## Sn$_{5}$W$_{8}$O$_{22}$ in P6$_{3}$/m
ML-r2SCAN+U, without spin-orbit coupling, over all directions results
electron effective mass: 3.7 m_0

## Rb$_{2}$Tl$_{3}$Sn$_{7}$HgBr$_{21}$ in R$\bar{3}$
ML-r2SCAN+rVV10 results
electron effective mass: 1.00 m_0

## Ag$_{2}$BiGeO$_{5}$ in Pbca
ML-r2SCAN+rVV10 results
electron effective mass: 5.4 m_0

## SbF$_{5}$ in Cc
ML-r2SCAN+rVV10 results
electron effective mass: 0.82 m_0

## C$_{3}$H$_{12}$N$_{12}$O$_{2}$ in P$\bar{1}$
ML-r2SCAN+rVV10 results
electron effective mass: 11.5 m_0

## RaAgF$_{4}$ in I4/mcm
ML-r²SCAN results
electron effective mass: 31 m_0

## Cs$_{3}$K$_{2}$Mg$_{5}$Sc$_{5}$S$_{15}$ in Cm
ML-r²SCAN results
electron effective mass: 1.08 m_0

## Cs2HgO2 in I4/mmm
ML-r²SCAN results
electron effective mass: 1.17 m_0

## Ge3MoO6 in P-1
ML-r2SCAN+U results
electron effective mass: 1.76 m_0

## Na$_{2}$In$_{2}$S$_{3}$ in C2/m
ML-r²SCAN results
electron effective mass: 0.31 m_0

## Cs$_{3}$Lu$_{6}$P$_{7}$N$_{14}$ in P$\bar{4}$2m
ML-r2SCAN+rVV10 results
electron effective mass: 0.79 m_0

## Na$_{2}$HPO$_{3}$·H$_{2}$O in P2$_{1}$/c
ML-r2SCAN+rVV10 results
electron effective mass: 0.65 m_0

## Cs2NpPuSe4 in P2/m
ML-r2SCAN+rVV10 results
electron effective mass: 7.3 m_0

## LiSc(SO$_{4}$)$_{2}$ in P2$_{1}$
ML-r²SCAN results
electron effective mass: 8.7 m_0

## ZnMo2O5 in C2/c
ML-r²SCAN results
electron effective mass: 2.9 m_0

## Ba3PbCl8 in I4/mmm
ML-r2SCAN+rVV10 results
electron effective mass: 1.14 m_0